# Properties predicted by machine learning for known or invented materials (not simulated directly)

Formula  Symmetry  Case  Method  Remark  Result
Ag1 Al1 Mg2 S4  No. 31  temperature: 300  ML-DFT (r2SCAN)  -  lattice contribution to the thermal conductivity at room temperature (directional average, single isotope per element, r2SCAN + BTE) 2.8 W/(m K)
As2 Ca1 Zn2  No. 164  cobalt at the zinc position (Co_Zn)  ML-r2SCAN with HSE06 band edges  further charges may be stable  acceptor ionization energy (-/0) 0.6 eV
S1 Se1 Zn2  No. 115  aluminum at the zinc position (Al_Zn)  ML-hybrid DFT (HSE06)  further charges may be stable  trap level Et − Ev (0/+) 2.7 eV
In0.375Al0.625P/In0.125Ga0.875As on GaAs(001)  -  -  ML-HSE06+SOC  this method failed a lab check  ΔEc (In0.125Ga0.875As relative to In0.375Al0.625P) -0.2 eV